ML-r2SCAN gives monoclinic YAgTeS [P2$_{1}$] a width of the largest phonon bandgap of 18 cm-1.

ML-r2SCAN+U and HSE06 predicts that monoclinic Al$_{2}$SbMoW$_{2}$O$_{12}$ [P2$_{1}$/c] has an intensity of the strongest IR band of 2715 km/mol.

ML-HSE06 predicts that BaSr2CaSe4 [P2/m] has a sub-gap reflectivity R of 0.137.

ML-r2SCAN predicts that hexagonal Sr$_{2}$Hf$_{3}$Si$_{4}$Sn$_{3}$ [P$\bar{6}$m2] has a DOS(E$_{F}$) of 0.390 per eV per atom.

ML-r2SCAN predicts that monoclinic Nb$_{4}$V$_{2}$In$_{3}$C$_{3}$ [C2/c] has a mass per unit volume of 7.91 g/cm^3.

ML-r2SCAN predicts that tetragonal Zr$_{2}$Mn$_{3}$Al$_{3}$Rh$_{3}$ [P4mm] has an RMS Fermi velocity of 2.46 ×10⁵ m/s.

ML-r2SCAN+rVV10 predicts that La2Rh4Bi3Sb [Pmc21] has a first (lowest) plasmon energy of 13.5 eV.

ML-r2SCAN+rVV10 predicts that orthorhombic Cs$_{5}$SbPH$_{12}$ [Ibam] has a formation energy with SOC of -0.28 eV/atom.

ML-r2SCAN shifted to the HSE06 gap predicts that triclinic Li$_{5}$In$_{2}$Ga$_{4}$GeSe$_{12}$ [P$\bar{1}$] has an estimated absorption onset energy minus bandgap of 0.260 eV.

ML-r2SCAN shifted to the HSE06 gap predicts that trigonal Ac$_{3}$Ga$_{2}$BiO$_{9}$ [P$\bar{3}$m1] has an Abbe number V$_{d}$ of 26.4.

ML-r2SCAN+rVV10 and r2SCAN predicts that rhombohedral SrLaAsTe [R3m] has a maximum clamped-film piezoelectric constant e$_{31}$,f of 0.102 C m⁻².

ML-r2SCAN predicts that trigonal DySnSbO$_{6}$ [P312] has a vibrational free energy F$_{vib}$ at T = 298 K of 43 meV/atom.

ML-r2SCAN+U gives orthorhombic WO(CrO$_{4}$) [P2$_{1}$2$_{1}$2$_{1}$] a spin wave (SW) bandwidth W$_{SW}$ of 102 meV.

ML-r2SCAN gives rhombohedral Sc$_{4}$Ni$_{2}$CuAg [R$\bar{3}$m] an elastic constant C$_{13}$ of 76 GPa.

ML-r2SCAN predicts that cubic TaNiSb [F$\bar{4}$3m] has an interband imaginary permittivity ε″ at 1 eV of 16.3.

ML-r2SCAN gives orthorhombic Ra$_{4}$CN [Imma] a spectral reflectance R(λ) at 633 nm of 27.5 %.

ML-r2SCAN gives Ca2NiSn6 [Amm2] a spectral reflectance R(λ) at 650 nm of 60.0 %.

ML-r2SCAN predicts that orthorhombic Dy$_{3}$Mg$_{3}$Zn$_{13}$Sb$_{3}$Rh$_{3}$ [Cmm2] has an RMS Fermi velocity of 4.12 ×10⁵ m/s.

ML-r2SCAN with spin–orbit coupling predicts that orthorhombic CaSrOTe [Cmcm] has a spin-orbit-induced spin splitting in the conduction band of 0.0 meV.

ML-r2SCAN+rVV10 gives AgHg2InTe4 [I-42m] a vibrational free energy F$_{vib}$ at T = 600 K of -270 meV/atom.

ML-r2SCAN gives cubic Sc$_{10}$Cr$_{16}$In$_{10}$Pd$_{7}$Pt$_{6}$ [Fm$\bar{3}$m] an interband imaginary permittivity ε″ at 5 eV of 8.07.

ML-r2SCAN predicts that orthorhombic YSc$_{3}$Ir$_{2}$ [Pmc2$_{1}$] has a volume-normalised absorption cross-section of a small spherical particle in water over 700–1350 nm of 5.63 μm²/μm³.

ML-r2SCAN predicts that tetragonal FeMnInS$_{4}$ [I4$_{1}$md] has a vibrational free energy F$_{vib}$ at T = 50 K of 36.2 meV/atom.

ML-r2SCAN gives hexagonal Hf$_{6}$ZnIn$_{2}$ [P$\bar{6}$2m] a solar absorptance of an opaque sample of 45.5 %.